Estimates from a network trained on simulations for possibly hypothetical materials:

[ML-r2SCAN meta-GGA] Ga5Sr (#11): interband ε2 (0.75 eV) = 32.0
[ML-r2SCAN meta-GGA] GeOsS4Sn2 (#1): Young's modulus = 109 GPa
[ML-r2SCAN meta-GGA] NaCdF3 (P6322): hole density of states mass = 6.6 m_e
[ML-r2SCAN meta-GGA] InNiTe7Y3 (#173): zero point energy = 19.9 meV/atom